Properties predicted by machine learning for possibly hypothetical materials (not first-principles results).

TiO₂(112) [I4₁/amd] with a Cu₆Sn₅(001) overlayer was studied in ML-r2SCAN+rVV10 with HSE06 band edges (remark: this method failed a lab check), where its φBn equals 0.2 eV.
Within ML-r2SCAN+rVV10 with HSE06 band edges, Rh₃O₄(110) [Fd-3m] with a TiTe₂(0001) overlayer (remark: this method failed a lab check) is found to have a φBn of 1.1 eV.